Predictions of a model fitted to DFT.

an ML model of a learned potential run on a-Ge51Sb49 (at.%) finished: density = 5.37 g cm⁻³
ML-r2SCAN run on largely disordered LuPt–a-HfSiO4 interface (remark: a learned potential made the glass) finished: unrelaxed work of separation = 2.76 J/m^2
ML-r²SCAN+rVV10 run on bilayer of Ta3SI7 (remark: this method failed a lab check) finished: energy per unit area required to separate the layers = 0.262 J/m^2
ML-evGW0 run on Al2O2Se (Cmc2_1) finished: predicted VBM–CBM gap = 5.21 eV
ML-HSE06 run on LiScS2 (R-3m), (0001) surface, from the bulk band edges finished: VBM depth below vacuum = 4.74 eV
ML-r²SCAN+rVV10 run on NbIr3(111) [Pm-3m] covered by NbN(100) [Fm-3m] (remark: this method failed a lab check) finished: work per unit area to separate the interface into two free surfaces = 3.42 J/m^2
ML-r²SCAN, quasi-harmonic to first order run on Ga3O3N (P63/m) finished: mean linear thermal expansion coefficient at 300 K from r2SCAN = 2.1 10⁻⁶/K
ML-r2SCAN run on titanium manganese copper oxide TiMn4Cu4O13 (R-3) finished: ρ(300 K) = 69 micro-ohm cm
ML-HSE06+SOC run on In0.5Al0.3125Ga0.1875As/In0.125Al0.8125Ga0.0625P, strained to InP (001) (remark: this method failed a lab check) finished: VBM of the first layer relative to the second layer = 0.37 eV
ML-r2SCAN run on BaPd3Cu2 intermetallic (P6/mmm), (30-31) facet finished: electron work function = 3.59 eV
ML-r2SCAN run on amorphous SiO2/HfO2 with a mixed-oxide dipole layer (75% In, 25% Tl) (remark: a learned potential made the glass; this method failed a lab check; the HfO2 is largely crystalline) finished: ΔV_T = -0.507 V
ML-HSE06 run on Pd3AsS5 (P2_1/c) finished: predicted VBM–CBM gap = 0.00 eV
ML-r2SCAN run on Al(Te) alloy at 650 K finished: Gibbs energy of GB segregation = -1.08 eV
ML-r2SCAN run on CaBi2SiO6 (P4_2/mcm) finished: average electron effective mass = 0.43 m_0
ML-r²SCAN+rVV10 run on Cu2ZnSiTe4(103) [I-42m] covered by ThIr5(10-10) [P6/mmm] (remark: this method failed a lab check) finished: work per unit area to separate the interface into two free surfaces = 2.38 J/m^2
ML-r²SCAN+rVV10 run on hafnium tungsten chloride HfW3Cl10 (C2/m), (0 0 1) facet, from the bulk band edges finished: VBM depth below vacuum = 6.74 eV
ML-r²SCAN with HSE06 band edges run on Zn3O(SO4)2 (P2_1/m), aluminum substitutional on zinc (remark: further charges may be stable) finished: ε(+/0) − E_v = 4.84 eV
ML-r²SCAN+rVV10 with HSE06 band edges run on ScSb(100) [Fm-3m] on a SrCO3(001) [Pnma] substrate, lattice match 2 (remark: this method failed a lab check) finished: φ_Bn = 2.35 eV
ML-r²SCAN+U run on Na2InVF6 (Fm-3m) finished: effective mass of a hole (m*_h) = 5.2 m_0
ML-G0W0 with spin-orbit coupling run on lithium sodium gallium telluride LiNaGa2Te4 (I-4) finished: predicted VBM–CBM gap = 2.65 eV
ML-r2SCAN run on Hf3AuCN (P-3m1) finished: ΔH_f = -1.18 eV/atom
ML-r²SCAN+rVV10 run on BiOF(001) [P4/nmm] covered by ZnO(10-10) [P6_3mc] (remark: this method failed a lab check) finished: work per unit area to separate the interface into two free surfaces = 0.89 J/m^2
ML-HSE06+SOC run on In0.1875Ga0.8125As0.25Sb0.75/InP, strained to InP (110) (remark: this method failed a lab check) finished: VBM of the first layer relative to the second layer = 1.18 eV
ML-r2SCAN run on CrCo3 intermetallic (Pm-3m), (2 2 1) facet finished: electron work function = 4.43 eV